Neural-network predictions for known or invented materials (not calculations):

crystal	symmetry	theory	result
Br3Hg3P2Tl	#57	ML-r2SCAN+rVV10	hole effective mass m_p* 0.8 m_0
MoO3Zn	#15	ML-r2SCAN+U	hole effective mass m_p* 3.0 m_0
HfLi2N4RaZr	#119	ML-r2SCAN+rVV10	hole effective mass m_p* 1.2 m_0
B4Be4Ca3O22W3	#8	ML-DFT-r2SCAN	hole effective mass m_p* 6 m_0
Al2O10Si3Sr	#2	ML-DFT-r2SCAN	hole effective mass m_p* 10 m_0
NaFeGa4O8	Cm	ML-r2SCAN+U	hole effective mass m_p* 6 m_0
BaSrMgAs2O8	P21	ML-r2SCAN+U	hole effective mass m_p* 12 m_0
MnO6Sr2Zr	#225	ML-DFT-r2SCAN	hole effective mass m_p* 2.0 m_0
Zr7SnO16	P-1	ML-DFT-r2SCAN	hole effective mass m_p* 3 m_0
As2K8Te	#71	ML-r2SCAN+rVV10	hole effective mass m_p* 4 m_0
Be4As2Te	I-4m2	ML-DFT-r2SCAN	hole effective mass m_p* 0.3 m_0
CdSe3Zn2	#9	ML-r2SCAN+rVV10	hole effective mass m_p* 0.7 m_0
Cl4Na10O3	#139	ML-DFT-r2SCAN	hole effective mass m_p* 6 m_0
ILiO15Pb2Sc3Y3	#12	ML-DFT-r2SCAN	hole effective mass m_p* 2.8 m_0
Cd2K2Se4Sr	#12	ML-r2SCAN+rVV10	hole effective mass m_p* 1.0 m_0
Ge2S3Se	#8	ML-r2SCAN+rVV10	hole effective mass m_p* 1.9 m_0
In2O11Te4	#14	ML-DFT-r2SCAN	hole effective mass m_p* 5 m_0
ClO2F (chloryl fluoride)	#19	ML-DFT-r2SCAN	hole effective mass m_p* 6 m_0
Ca2O13Ti6	#12	ML-r2SCAN+U	hole effective mass m_p* 11 m_0
LiO2Sb	#14	ML-r2SCAN+rVV10	hole effective mass m_p* 2.1 m_0
Bi2I10K3LiO30	#2	ML-DFT-r2SCAN	hole effective mass m_p* 5 m_0
F8H2SnTl2	#12	ML-DFT-r2SCAN	hole effective mass m_p* 2.9 m_0
AsCdHgI	#26	ML-r2SCAN+rVV10, averaged at 300 K	average effective mass of holes 0.5 m_0
C16H11FO2	#2	ML-r2SCAN+rVV10	hole effective mass m_p* 8 m_0
AgBi2CrO6	R3	ML-DFT-r2SCAN	hole effective mass m_p* 3 m_0
Li4CoCr3O8	P-1	ML-r2SCAN+U	hole effective mass m_p* 8 m_0
Nb2O8Te	#12	ML-DFT-r2SCAN	hole effective mass m_p* 4 m_0
SSb2Se2	#160	ML-DFT-r2SCAN	hole effective mass m_p* 0.4 m_0
NbO56Si8V15	#146	ML-DFT-r2SCAN	hole effective mass m_p* 10 m_0
HO5PrS	#14	ML-DFT-r2SCAN	hole effective mass m_p* 6 m_0
PrY4TlP2S12	P21	ML-DFT-r2SCAN	hole effective mass m_p* 1.9 m_0
Br8Ga2Sr	#12	ML-r2SCAN+rVV10	hole effective mass m_p* 4 m_0